# Estimates from a network trained on simulations for real and hypothetical materials

| Compound | Method | Remark | Hole barrier from the first layer into the second [eV] |
|---|---|---|---|
| La0.5Bi0.5Al0.75Sc0.25O3/CaHfO3 on AgTaO3(001) | an ML model of a dielectric-dependent hybrid + spin-orbit coupling | this method failed a lab check | 0.62 |
| CaZr0.5Ge0.5O3/Ba0.5Sr0.5TiO3 on K0.5Ag0.5TaO3(001) | an ML model of a dielectric-dependent hybrid + spin-orbit coupling | this method failed a lab check | -0.81 |
| SrHfO₃/Ba₀.₅Pb₀.₅HfO₃ heterojunction on a (001) K₀.₅Ag₀.₅NbO₃ substrate | an ML model of a dielectric-dependent hybrid + spin-orbit coupling | this method failed a lab check | -0.92 |
| AgNbO₃/Ba₀.₅Ca₀.₅TiO₃ heterojunction on a (001) Ba₀.₅Ca₀.₅Hf₀.₇₅Ge₀.₂₅O₃ substrate | an ML model of a dielectric-dependent hybrid + spin-orbit coupling | this method failed a lab check | 0.50 |
| LaGa₀.₂₅Sc₀.₇₅O₃/CaSnO₃ heterojunction on a (001) K₀.₅Ag₀.₅NbO₃ substrate | an ML model of a dielectric-dependent hybrid + spin-orbit coupling | this method failed a lab check | 0.83 |
| Sr₀.₅Pb₀.₅ZrO₃/KTaO₃ heterojunction on a (001) LaInO₃ substrate | an ML model of a dielectric-dependent hybrid + spin-orbit coupling | this method failed a lab check | 0.74 |
| Ca₀.₅Pb₀.₅Zr₀.₂₅Ti₀.₇₅O₃/SrHfO₃ heterojunction on a (001) GdScO₃ substrate | an ML model of a dielectric-dependent hybrid + spin-orbit coupling | this method failed a lab check | 1.70 |
| Ca0.5Pb0.5Zr0.75Ti0.25O3/Sr0.5Ca0.5HfO3 on BaSnO3(001) | an ML model of a dielectric-dependent hybrid + spin-orbit coupling | this method failed a lab check | 1.44 |
| β-Al₀.₇₅In₀.₂₅GaO₃/β-Al₁.₅In₀.₂₅Ga₀.₂₅O₃ heterojunction on a (010) β-Al₀.₇₅In₀.₂₅GaO₃ substrate | an ML model of a dielectric-dependent hybrid + spin-orbit coupling | this method failed a lab check | 0.22 |
| β-Al₁.₂₅In₀.₅Ga₀.₂₅O₃/β-Ga₂O₃ heterojunction on a (010) β-Al₀.₂₅In₀.₂₅Ga₁.₅O₃ substrate | an ML model of a dielectric-dependent hybrid + spin-orbit coupling | this method failed a lab check | -0.17 |
| LaSc0.25In0.75O3/LaScO3 on GdScO3(001) | an ML model of a dielectric-dependent hybrid + spin-orbit coupling | this method failed a lab check | 0.19 |
| SrHfO₃/Ba₀.₅Sr₀.₅Zr₀.₂₅Hf₀.₇₅O₃ heterojunction on a (001) BaSnO₃ substrate | an ML model of a dielectric-dependent hybrid + spin-orbit coupling | this method failed a lab check | 0.00 |
| β-Al1.25Ga0.75O3/β-Al0.75Ga1.25O3 on β-Al0.5Ga1.5O3(−201) | an ML model of a dielectric-dependent hybrid + spin-orbit coupling | this method failed a lab check | -0.16 |
| β-Al₀.₅In₀.₂₅Ga₁.₂₅O₃/β-AlGaO₃ heterojunction on a (010) β-AlGaO₃ substrate | an ML model of a dielectric-dependent hybrid + spin-orbit coupling | this method failed a lab check | 0.17 |
| β-Al₀.₅In₀.₂₅Ga₁.₂₅O₃/β-(Al₀.₇₅Ga₀.₂₅)₂O₃ heterojunction on a (001) β-Ga₂O₃ substrate | an ML model of a dielectric-dependent hybrid + spin-orbit coupling | this method failed a lab check | 0.34 |
| PbSn₀.₅Ti₀.₅O₃/SrSnO₃ heterojunction on a (001) LaInO₃ substrate | an ML model of a dielectric-dependent hybrid + spin-orbit coupling | this method failed a lab check | 1.24 |